Approximate values from a learned model (not calculations)

Crystal; Space group; Functional; Remark; Result
BaO(100) with a hexagonal La(0001) overlayer; -; ML-r²SCAN+rVV10 with HSE06 band edges; this method failed a lab check; barrier height Φ_Bn 0.01 eV
trigonal InMo8Rh10Ru; P-3; ML-r2SCAN meta-GGA; -; Drude plasma frequency 4.06 eV